A fitted model's guesses for known or invented materials

1. V2Mn2AlSb (space group Pmc21), (010) face: ML-r²SCAN+rVV10 E_surf 1.54 J/m^2
2. Li4NiF6 (space group R-3c): ML-HSE estimated band gap 6.65 eV
3. Mg13CuNiSn3Pd3 (space group Cmmm): ML-r²SCAN shear elastic modulus 30.0 GPa
4. SrPd2P2 (space group I4/mmm), (103) face: ML-r²SCAN work function φ 3.55 eV
5. rhombohedral Bi4Se3(0001)/tetragonal LaCuOSe(101) Schottky contact: ML-r²SCAN+rVV10 with HSE06 band edges (remark: this method failed a lab check) φ_Bn 2.09 eV
6. Ba4Sr2Zr5Pb2O18 (space group Imma): ML-r²SCAN hole effective mass 1.26 m_0
7. a-AlHfSiOxNy (Al:Hf:Si = 60:28:12, O:N = 43:57): ML-r²SCAN+rVV10 (remark: a learned potential made the glass) per-atom formation energy -2.19 eV atom⁻¹
8. NaSrTlF6 (space group P-31c): ML-r²SCAN hole effective mass 17.4 m_0